Neural-network predictions for possibly hypothetical materials (not first-principles results).

* Ba15SnGe2S18 in P4/nmm: ML-r²SCAN+rVV10 (remark: without LO-TO splitting) highest zone-center phonon frequency 326 cm-1
* Y8Mo3W9O48 in P-42_1m: ML-r²SCAN0 predicted band gap 6.49 eV
* β-Al0.75Ga1.25O3/β-Al0.5In0.5GaO3 interface on a (010) β-Al1.5In0.5O3 substrate: an ML model of a dielectric-dependent hybrid + SOC (remark: this method failed a lab check) hole barrier from the first layer into the second -0.20 eV
* La0.5Y0.5ScO3/K0.5Na0.5TaO3 interface on a (001) BiScO3 substrate: an ML model of a dielectric-dependent hybrid + SOC (remark: this method failed a lab check) hole barrier from the first layer into the second -0.05 eV
* La2TiPdO6 in P21/c: ML-r²SCAN+U hole mass 3.7 m_e
* In0.25Ga0.75As0.5P0.5/Zn0.8125Cd0.1875S0.3125Se0.6875 interface on a (001) GaAs substrate: ML-HSE06 + SOC (remark: this method failed a lab check) hole barrier from the first layer into the second 0.80 eV
* TiN(001)/MgCO3(10−14) interface: ML-r²SCAN+rVV10 (remark: this method failed a lab check) work of separation 0.52 J/m²
* Al32Sb16AsP15 in I-4: ML-HSEsol predicted band gap 1.77 eV
* Rb4Au2O in P1, at 300 kelvin: ML-r²SCAN+U isotopically pure lattice thermal conductivity 0.322 W/(m K)
* Sr2FeNbS6 in P21/c, S migration by the vacancy mechanism, charge: -2, path: the easiest: ML-r²SCAN+U on a learned potential's paths migration barrier 0.70 eV
* silicon-arsenic-boron-tellurium glass (5 at.% Si, 17 at.% As, 10 at.% B and 68 at.% Te): ML-r²SCAN+rVV10 (remark: a learned potential made the glass) formation energy 0.06 eV/atom
* Na4Sc3AsS8 in R-3m: ML-r²SCAN+rVV10 shear modulus 38.8 GPa
* Cs3AuO2(10-1) slab in P2_1/c: ML-RPBE adsorption energy of CH3 by RPBE 1.07 eV
* C6H8N6(010) slab in C2/c: ML-r²SCAN+rVV10 ionization energy 5.79 eV
* KUO2(NO3)3 in C2/c, migration of the potassium vacancy, ion charge: 1, path: the easiest: ML-r²SCAN on a learned potential's paths migration barrier 1.23 eV
* zirconium in hexagonal close-packed cobalt at 650 K: ML-r²SCAN free energy of segregation to grain boundaries -0.89 eV